CuFeCr4Se4S4 (F-43m) by ML-r2SCAN → maximum phonon gap width Δω_max 16 1/cm
BaNiB4Ge2 (R-3m) by ML-r2SCAN → maximum phonon gap width Δω_max 134 1/cm
gold niobium sulfide AuNbS2 (C222) by ML-r2SCAN → maximum phonon gap width Δω_max 31 1/cm
hafnium oxide Hf3O5 (C2) by ML-r2SCAN → maximum phonon gap width Δω_max 30 1/cm
LaGa2 intermetallic (P6/mmm) by ML-r2SCAN → maximum phonon gap width Δω_max 13 1/cm
CuZn2GeS4 (I-42m) by ML-r2SCAN → maximum phonon gap width Δω_max 26 1/cm
Ba2CaZnIn2F14 (C2/c) by ML-r2SCAN → maximum phonon gap width Δω_max 17 1/cm
C38H34N6 (P-1) by ML-r2SCAN → maximum phonon gap width Δω_max 1296 1/cm
Mg5Zn3 intermetallic (P6_3/mcm) by ML-r2SCAN → maximum phonon gap width Δω_max 4 1/cm
WMo3Se4O4 (P3m1) by ML-r2SCAN+rVV10 → maximum phonon gap width Δω_max 70 1/cm
beryllium gallium oxide BeGa2O4 (R-3) by ML-r2SCAN+rVV10 → maximum phonon gap width Δω_max 64 1/cm
copper manganese tantalum oxide Cu2MnTa2O8 (C2/c) by ML-r2SCAN+U → maximum phonon gap width Δω_max 8 1/cm
PrSBr (P4/nmm) by ML-r2SCAN → maximum phonon gap width Δω_max 22 1/cm
aluminum oxide Al5O8 (P6_3mc) by ML-r2SCAN → maximum phonon gap width Δω_max 24 1/cm
Zn2Ru2O7 (Fd-3m) by ML-r2SCAN → maximum phonon gap width Δω_max 38 1/cm
HgIn4As4S (R3m) by ML-r2SCAN+rVV10 → maximum phonon gap width Δω_max 35 1/cm